These calculated values have been blurred a little, so none is exact

According to approximate HSE06, substitutional germanium complexed with substitutional gold (Ge$_\text{Si}$–Au$_\text{Si}$) in silicon (Si) has a complex binding energy ((Au$_\text{Si}$-Ge$_\text{Si}$)$^{•}$ formed from Au$_\text{Si}^{•}$ + Ge$_\text{Si}^{×}$, energy released on pairing) of -0.19 eV.

At the approximate HSE06 level, yttrium at the hafnium position complexed with lanthanum at the hafnium position (Y$_\text{Hf}$–La$_\text{Hf}$) in hafnon (hafnium orthosilicate) shows a complex binding energy ((La$_\text{Hf}$-Y$_\text{Hf}$)$^{×}$ formed from La$_\text{Hf}^{•}$ + Y$_\text{Hf}$′, energy released on pairing) of 0 eV.

According to approximate HSE06, gallium at the silicon position complexed with carbon at the silicon position (Ga$_\text{Si}$–C$_\text{Si}$) in zinc-blende Si$_{0.5}$Ge$_{0.5}$ (atomically ordered alloy) (remark: C_Si–Ga_Si(-1) can rearrange into a lower defect; C_Si(0) can rearrange into a lower defect) has a complex binding energy (p-type limit, E$_{F}$ = E$_{v}$, energy released on pairing) of 0.4 eV.

According to approximate HSE06, Fe on Ga's site next to Sn on Ga's site in β-Ga2O3 (C2/m) has a (0/+) thermodynamic transition level below the conduction band edge of 0.89 eV.

According to approximate HSE06, hydrogen in an interstitial position complexed with a zirconium monovacancy (H$_\text{i}$–V$_\text{Zr}$) in monoclinic zirconium dioxide (No. 14) (remark: v_Zr can rearrange into a lower defect) has a complex binding energy ((V$_\text{Zr}$-H$_\text{i}$)′′′ formed from V$_\text{Zr}$′′′′ + H$_\text{i}^{•}$, energy released on pairing) of 2.1 eV.

At the approximate r²SCAN level, Ti$_\text{i}$ diffusion in indium(III) phosphide (InP) (q = +2, unpaired electrons: 2) shows a 3D migration energy barrier E$_{m}$ of 1.53 eV.

At the approximate HSE06 level, a tellurium monovacancy complexed with indium at the cadmium position (V$_\text{Te}$–In$_\text{Cd}$) in cadmium telluride (CdTe) shows a complex binding energy (p-type limit, E$_{F}$ = E$_{v}$, energy released on pairing) of -0.95 eV.

According to approximate HSE06, an oxygen monovacancy complexed with an oxygen monovacancy (V$_\text{O}$–V$_\text{O}$) in alpha-aluminum oxide has a complex binding energy ((V$_\text{O}$-V$_\text{O}$)′ formed from V$_\text{O}$′ + V$_\text{O}^{×}$, energy released on pairing) of 0.95 eV.

According to approximate HSE06, titanium at the silicon position complexed with germanium at the silicon position (Ti$_\text{Si}$–Ge$_\text{Si}$) in beta-silicon nitride (remark: Ge_Si–Ti_Si(-3) has rearranged away from the named sites; some electrons of Ge_Si–Ti_Si(-3) may be the host's own) has a complex binding energy ((Ge$_\text{Si}$-Ti$_\text{Si}$)′′′ formed from Ge$_\text{Si}$′′ + Ti$_\text{Si}$′, energy released on pairing) of -0.98 eV.

According to approximate HSE06, lanthanum at the hafnium position complexed with carbon at the oxygen position (La$_\text{Hf}$–C$_\text{O}$) in ferroelectric orthorhombic hafnia has a (2−/−) thermodynamic transition level above the valence band edge of 3.93 eV.

According to approximate HSE06, yttrium at the calcium position complexed with yttrium at the calcium position (Y$_\text{Ca}$–Y$_\text{Ca}$) in calcium fluoride (CaF$_{2}$) (No. 225) (remark: the host may rearrange around Y_Ca–Y_Ca(0)) has a complex binding energy (neutral pair from neutral constituents, energy released on pairing) of 0.84 eV.

According to approximate HSE06, fluorine at the oxygen position complexed with aluminum at the tin position (F$_\text{O}$–Al$_\text{Sn}$) in rutile stannic oxide has a complex binding energy ((Al$_\text{Sn}$-F$_\text{O}$)$^{•}$ formed from Al$_\text{Sn}^{×}$ + F$_\text{O}^{•}$, energy released on pairing) of 0.11 eV.